{"formula": "tetragonal C3B2", "sg": "P4/mbm, #127", "xc": "ML-r2SCAN", "mean linear thermal expansion at 300 K [ppm/K]": 3}
{"formula": "rhombohedral Sr2InGaCu2F16", "sg": "R3m, #160", "xc": "ML-HSE06", "predicted band gap [eV]": 3.4}
{"formula": "Al2SiSn4Ge", "sg": "P-43m", "case": "(100) surface", "xc": "ML-RPBE", "adsorption energy of C by RPBE [eV]": 3.3}
{"formula": "orthorhombic Ir2Pt3Ga2", "sg": "Ibam, #72", "case": "(130) facet", "xc": "ML-RPBE", "adsorption energy of C by RPBE [eV]": 1.7}